Neural-network predictions.

We ran ML-r2SCAN+rVV10 on melt-quenched amorphous germanium-arsenic-selenium (22 at.% Ge, 47 at.% As and 31 at.% Se) (remark: a learned potential made the glass) and found that its formation energy is -0.01 eV/atom. When melt-quenched amorphous Ge-Zn-W-In-O (cation ratio Ge:Zn:W:In = 26:26:24:24) is calculated with ML-r2SCAN+rVV10 (remark: a learned potential made the glass), the formation energy is -1.89 eV/atom.